Surrogate-model predictions

According to ML-r2SCAN, Ni(i) in charge state +1 in Al2O3 in C2/m (θ-phase) has a migration energy of 0.18 eV.
According to ML-HSE06, a complex of a single Cu interstitial and As occupying one Si site at nearest-neighbour separation in 4H-SiC in P63mc (remark: shallow levels aren't counted) has a transition level above valence band (+2/+1) of 2.11 eV.
According to ML-HSE06, the H_i defect in the first coordination shell of the Fe_i defect in beta-Si3N4 has a binding energy (positive if they attract) (between neutral defects) of 2.2 eV.
According to ML-HSE06, a vacancy of Ga next to interstitial O in crystalline InGaZnO4, with Ga and Zn ordered in rows has a complex binding energy with E_F at the valence band's top of 2.69 eV.
At the ML-predicted r2SCAN level, the Br interstitial, q = +1 in zinc-blende CdTe shows a kinetic barrier to long-range diffusion of 0.59 eV.
According to estimated HSE06, Nb substituting for Ga and one Li atom in an interstitial position on neighbouring sites in zinc-blende GaAs has an energy gain upon Nb_Ga(+2) + Li_i(+1) → Nb_Ga–Li_i(+3) of -0.55 eV.
At the ML-HSE06 level, a complex of a C atom occupying a Ga site and K at a Ga site in beta-Ga2O3 shows a binding energy associated with C_Ga(+1) + K_Ga(-2) → C_Ga–K_Ga(-1) of 1.75 eV.
According to estimated HSE06, the N_O substitutional defect adjacent to the Hf-on-Zn substitution in wurtzite ZnO in P63mc (remark: shallow levels aren't counted) has a location of ε(+2/+1) above the valence band edge of 0.09 eV.